compound; space group; case; theory; result
AlAsSe₃; P-31m; -; ML-r2SCAN+D4; static ε_r 32.6
AlBa₄CN₅(010) surface; P2₁/c; from the bulk band edges; ML-hybrid DFT (HSE06); E_vac − E_VBM 2.19 eV
Ag(111) coating on SrMoO₄(001) (scheelite type); -; -; ML-r2SCAN+rVV10 with HSE06 band edges; n-type Schottky barrier 0.95 eV
AsS₃Sc; P2₁/m; -; ML-DFT (r2SCAN); estimated bandgap 1.05 eV